Predictions of a model fitted to DFT for real and hypothetical materials.

When monoclinic barium aluminum hydride (BaAlH5) [P21/c, monoclinic] (at 300 K) is calculated with ML-r2SCAN, the volumetric heat capacity at constant volume is 1.5 MJ/(m³ K).
We ran ML-r2SCAN+rVV10 on a P63/mmc RhTe (10-11)/Pa-3 RuTe2 (110) junction, fit 2 and found that its interface dipole potential is 0.1 eV.
When triclinic MgZrGe3O9 [P-1, triclinic] is calculated with ML-DD-r2SCANH with spin-orbit coupling, the E_g^dir − E_g (DD-r2SCANH) is 0.03 eV.
We ran ML-r2SCAN+rVV10 on monoclinic silver chromium telluride (Ag5Cr2Te7) [Cc, monoclinic] and found that its DOS at the Fermi level is 0.42 per eV per atom.
We ran ML-r2SCAN+rVV10 on monoclinic MnPd2Se2S4 [Pc, monoclinic] and found that its cohesive energy with SOC is 3.7 eV atom⁻¹.
We ran ML-r2SCAN+rVV10 shifted to the HSE06 gap on K3Rb5Na2Si5Te15 [R-3m] and found that its birefringence Δn at 589 nm is 0.13.
We ran ML-r2SCAN on Sc5Mn [C2/m] and found that its atomic volume is 23 Å3/atom.
We ran ML-r2SCAN+rVV10 on tetragonal intermetallic NdGa2Bi [P4/mmm, tetragonal] and found that its ratio of bulk modulus to shear modulus is 1.9.